Estimates, from a fitted model

# ML-estimated band gap energy [electronvolts]; ML-estimated incompressibility [gigapascals]
Ba0.76Pb0.24S 2.31, 45.2
K₃Zn(BO₂)₅ 4.22, 37.8
B₃CsFe₂O₇ 3.08, 61
Cs3Ta2As0.25P0.75S11 2.22, 16.9
Sc2Si1.8Ge0.2O7 6.23, 184
InKO₂ 3.81, 98
cubic Hf₀.₃₂Zr₀.₆₈Mo₂O₈ [P2₁3, no. 198] 3.44, 69
Rb₉Sb₂Pd₃I₂₇ 1.13, 12.9
WSO6 3.59, 30.7
Sm₀.₉₆Ce₀.₀₄N 1.30, 158
Tl3.02K0.98SnTe3 0.65, 20.6
KGaBr₄ (potassium tetrabromogallate) 4.54, 11.5
InMnPO 0.85, 74
Ba₀.₂Sr₀.₈SnO₃ 4.08, 167
hexagonal La₃MnInS₇ [P6₃, no. 173] 2.12, 59
YbMg₂Bi₁.₂Sb₀.₈ 0.39, 39.6
Zn0.02Ni0.98O 3.83, 191
CsSi₅BO₁₂ 7.75, 79
C₀.₀₆Ga₀.₉₄N 3.37, 199
AgF₀.₀₆Cl₀.₉₄ 3.17, 43.6
Ca₁.₈Ba₁.₂WN₄ 2.53, 84
Ge₀.₉₂Sn₀.₀₈As₂ 1.11, 33.8
cubic Nd₁.₉Pr₀.₁Sn₂O₇ [Fd3̄m, no. 227] 4.44, 192
SrTl₂GeSe₄ 1.62, 27.0